Estimated by a model fitted to DFT

## Si (silicon), substitutional Bi impurity adjacent to a Fe interstitial defect (Bi_Si–Feᵢ)
ML-HSE06 results
association energy for Bi_Si (q = +1) + Feᵢ (q = +1) → (Bi_Si–Feᵢ) (q = +2) (positive = bound): -0.37 eV

## zinc blende SiGe, In dopant on a Ge site adjacent to a Pd dopant on a Si site (InGe–PdSi), an ordered alloy
ML-HSE06 results
association energy for neutral defects (positive = bound): 0.84 eV